Approximate values from a learned model for real and hypothetical materials (not calculations):

ML-r²SCAN+rVV10 predicts that smirnite (Bi2O2(TeO3)) has a width of the widest forbidden frequency range between phonon bands of 54 cm⁻¹.
ML-DFT (r2SCAN) gives Ca2 O6 Sb1 V1 (R3, No. 146) a width of the widest forbidden frequency range between phonon bands of 41 cm⁻¹.